Surrogate-model predictions

According to estimated DFT-HSE06, F on O's site next to Nb on Hf's site in monoclinic HfO2 [P21/c] (remark: shallow levels aren't counted) has a charge-state transition level (+/2+) referenced to the VBM of 3.39 eV.
According to ML-predicted DFT-HSE06, migration of the vanadium interstitial in zinc-blende ZnS (charge state +2) has a migration barrier of 1.35 eV.
According to ML-predicted DFT-r2SCAN, migration of the Ru interstitial in wurtzite zinc oxide (charge state 0) has a migration barrier of 1.26 eV.
At the surrogate DFT-HSE06 level, Sb on Al's site next to interstitial N in alpha-Al2O3 [R-3c] shows a pair binding energy (positive = bound) for neutral defects of 2.12 eV.